At the ML-DFT-r2SCAN level, monoclinic Al2ZnY2 (space group #12) shows an E_form of -0.49 eV per atom.